Y0.5Bi0.5ScO3/NaNbO3 heterojunction, pseudomorphic on KTaO3(001) by an ML model of a dielectric-dependent hybrid with spin–orbit coupling (remark: this method failed a lab check) => electron barrier from the first layer into the second -1.78 eV
KTa0.5Sb0.5O3/SrHfO3 heterojunction, pseudomorphic on PbGeO3(001) by an ML model of a dielectric-dependent hybrid with spin–orbit coupling (remark: this method failed a lab check) => electron barrier from the first layer into the second 1.10 eV
Sr0.5Pb0.5TiO3/Sr0.5Pb0.5Zr0.5Ti0.5O3 heterojunction, pseudomorphic on KTaO3(001) by an ML model of a dielectric-dependent hybrid with spin–orbit coupling (remark: this method failed a lab check) => electron barrier from the first layer into the second 0.68 eV
β-Al0.5In0.5GaO3/β-(Al0.25Ga0.75)2O3 heterojunction, pseudomorphic on β-Al0.5Ga1.5O3(010) by an ML model of a dielectric-dependent hybrid with spin–orbit coupling (remark: this method failed a lab check) => electron barrier from the first layer into the second 0.67 eV